compound  symmetry  theory  bulk modulus [GPa]
TbZr₄Mn₂Te₄Ru  I4/m, tetragonal  ML-DFT-r2SCAN  80
HfNb2C3  P63/mmc  ML-DFT-r2SCAN  289
Cu₃Ga₇Se₁₂  Cm, monoclinic  ML-DFT-r2SCAN  51.8
Sc₂GaO₅  Pmna, orthorhombic  ML-DFT-r2SCAN  158
Cu₂ReCl₆  R-3, rhombohedral  ML-r2SCAN+rVV10  24.1
CoPt₆Rh₂W₃  Pmm2, orthorhombic  ML-DFT-r2SCAN  292
Sc₅TiN₄  Cm, monoclinic  ML-DFT-r2SCAN  148
Ir₃Ge₇  Im-3m, cubic  ML-DFT-r2SCAN  166
Sm(OH)₃  P6₃/m, hexagonal  ML-r2SCAN+rVV10  77
MnCu₂Ni₂S₄  P-6m2, hexagonal  ML-r2SCAN+rVV10  97
La6Sc4Ta5Ge2Mo3N25  C2  ML-DFT-r2SCAN  188
CaLaZnIn  F-43m, cubic  ML-DFT-r2SCAN  44.5
Th₂COPo  Cccm, orthorhombic  ML-r2SCAN+rVV10  85
PbMn₄S₈  R-3m, rhombohedral  ML-DFT-r2SCAN  38.1
Pt₂P₃  Pnma, orthorhombic  ML-DFT-r2SCAN  181
WRu₃C₄  P-6m2, hexagonal  ML-DFT-r2SCAN  367